Machine-learning estimates, not calculations

{"compound": "Cmc21 MoP2(010) on P-3m1 HfSe2(0001)", "method": "estimated r2SCAN+rVV10", "remark": "this method failed a lab check: work of separation", "work of separation [J m⁻²]": 0.28}
{"compound": "Nb₃B₄ (001) (Immm) grown on ThRh₃ (110) (Pm3̄m)", "method": "estimated r2SCAN+rVV10", "work of separation [J m⁻²]": 5.21}
{"compound": "Ta₂Ni (110) (I4/mcm) grown on V (111) (Im3̄m)", "method": "estimated r2SCAN+rVV10", "work of separation [J m⁻²]": 5.34}
{"compound": "Fm-3m TiC(100) on I4/mmm TaNi2(001)", "method": "estimated r2SCAN+rVV10", "work of separation [J m⁻²]": 4.57}
{"compound": "YGe (001) (Cmcm) grown on Ti₃Ge (110) (I4̄)", "method": "estimated r2SCAN+rVV10", "work of separation [J m⁻²]": 2.14}
{"compound": "Bi₄Se₃ (0001) (R3̄m) grown on RbSmS₂ (0001) (R3̄m)", "method": "estimated r2SCAN+rVV10", "remark": "this method failed a lab check: work of separation", "work of separation [J m⁻²]": 0.26}
{"compound": "P4/nmm CaHBr(001) on Fm-3m Xe(111)", "method": "estimated r2SCAN+rVV10", "work of separation [J m⁻²]": 0.16}
{"compound": "W (110)/C40-type TaSi₂ (101̄1) stack", "method": "estimated r2SCAN+rVV10", "remark": "this method has passed no lab check, and failed one on pairs that react", "work of separation [J m⁻²]": 4.53}
{"compound": "Mg₃Sb₂ (0001) (P3̄m1) grown on Fe₃Al₂Si₃ (001) (P1̄)", "method": "estimated r2SCAN+rVV10", "work of separation [J m⁻²]": 2.05}
{"compound": "RuAl (111) (Pm3̄m) grown on YbHg (110) (Pm3̄m)", "method": "estimated r2SCAN+rVV10", "work of separation [J m⁻²]": 3.11}
{"compound": "AgAlS₂ (101) (I4̄2d) grown on ZnTe (110) (F4̄3m)", "method": "estimated r2SCAN+rVV10", "work of separation [J m⁻²]": 0.6}
{"compound": "CdS (0001)A (P6₃mc) grown on ThCu₂P₂ (0001) (P3̄m1)", "method": "estimated r2SCAN+rVV10", "work of separation [J m⁻²]": 0.89}
{"compound": "NiAs (101̄0) (P6₃/mmc) grown on Ba₂HfS₄ (001) (I4/mmm)", "method": "estimated r2SCAN+rVV10", "remark": "this method failed a lab check: work of separation", "work of separation [J m⁻²]": 0.59}
{"compound": "Mg(0001) on NaF(001) (rock salt structure)", "method": "estimated r2SCAN+rVV10", "remark": "this method failed a lab check: a work of adhesion's change between two substrates", "work of separation [J m⁻²]": 0.25}
{"compound": "V (110) (Im3̄m) grown on HfO₂ (110) (Pca2₁)", "method": "estimated r2SCAN+rVV10", "remark": "this method failed a lab check: work of separation", "work of separation [J m⁻²]": 3.06}
{"compound": "Ag₂GeS₃ (100) (Cmc2₁) grown on RbSmS₂ (0001) (R3̄m)", "method": "estimated r2SCAN+rVV10", "work of separation [J m⁻²]": 0.32}